{"formula": "CeNd3O6", "sg": "Ia-3", "xc": "ML-r²SCAN", "cohesive energy E_c [eV atom⁻¹]": 7.0}
{"formula": "LiBiSSe", "sg": "Cc", "xc": "ML-r2SCAN+rVV10", "cohesive energy E_c [eV atom⁻¹]": 3.3}
{"formula": "Ca2FeMn3P4", "sg": "P-4m2", "xc": "ML-r²SCAN", "cohesive energy E_c [eV atom⁻¹]": 4.1}
{"formula": "Sr2Ca13Co2Rh6", "sg": "P-3m1", "xc": "ML-r²SCAN", "cohesive energy E_c [eV atom⁻¹]": 3.4}
{"formula": "NbPt2Zn", "sg": "P4/mmm", "xc": "ML-r²SCAN", "cohesive energy E_c [eV atom⁻¹]": 5.5}
{"formula": "La4SiSbO2", "sg": "P2/m", "xc": "ML-r2SCAN+rVV10", "cohesive energy E_c [eV atom⁻¹]": 5.9}
{"formula": "Nb2O5", "sg": "I4/m", "xc": "ML-r²SCAN", "cohesive energy E_c [eV atom⁻¹]": 6.7}
{"formula": "Mg3Ag2Y9", "sg": "Immm", "xc": "ML-r²SCAN", "cohesive energy E_c [eV atom⁻¹]": 3.5}
{"formula": "Cu2Ni3S4", "sg": "P321", "xc": "ML-r2SCAN+rVV10", "cohesive energy E_c [eV atom⁻¹]": 4.3}
{"formula": "SrAg3Ga6", "sg": "P2_1/m", "xc": "ML-r²SCAN", "cohesive energy E_c [eV atom⁻¹]": 2.9}
{"formula": "SnPb2I6", "sg": "P1", "xc": "ML-r2SCAN+rVV10", "cohesive energy E_c [eV atom⁻¹]": 2.6}
{"formula": "Ba4NdScCl14", "sg": "P21/c", "xc": "ML-r2SCAN+rVV10", "cohesive energy E_c [eV atom⁻¹]": 4.7}
{"formula": "SrPdO3", "sg": "P6_3mc", "xc": "ML-r²SCAN", "cohesive energy E_c [eV atom⁻¹]": 4.5}
{"formula": "O4H12AgNS5", "sg": "Cc", "xc": "ML-r2SCAN+rVV10", "cohesive energy E_c [eV atom⁻¹]": 3.4}
{"formula": "Ba3(SbO4)2", "sg": "P-3m1", "xc": "ML-r²SCAN", "cohesive energy E_c [eV atom⁻¹]": 4.9}
{"formula": "TeOF2", "sg": "P2_1", "xc": "ML-r²SCAN", "cohesive energy E_c [eV atom⁻¹]": 3.6}
{"formula": "Zr3O3Se", "sg": "R-3", "xc": "ML-r²SCAN", "cohesive energy E_c [eV atom⁻¹]": 6.8}
{"formula": "TbIrGa5", "sg": "P4/mmm", "xc": "ML-r²SCAN", "cohesive energy E_c [eV atom⁻¹]": 4.3}
{"formula": "Mg2CoTe2", "sg": "I4/mmm", "xc": "ML-r2SCAN+rVV10", "cohesive energy E_c [eV atom⁻¹]": 3.2}
{"formula": "GaMoO4", "sg": "P2/c", "xc": "ML-r²SCAN", "cohesive energy E_c [eV atom⁻¹]": 5.4}
{"formula": "LaMg6Cd2GaFe8", "sg": "Cmmm", "xc": "ML-r²SCAN", "cohesive energy E_c [eV atom⁻¹]": 3.1}
{"formula": "RbSbNb2O8", "sg": "Cmc2_1", "xc": "ML-r2SCAN+rVV10", "cohesive energy E_c [eV atom⁻¹]": 5.8}
{"formula": "ZrTiZn17", "sg": "R3m", "xc": "ML-r²SCAN", "cohesive energy E_c [eV atom⁻¹]": 2.0}
{"formula": "Ca2Bi6Ga", "sg": "Cmmm", "xc": "ML-r²SCAN", "cohesive energy E_c [eV atom⁻¹]": 2.6}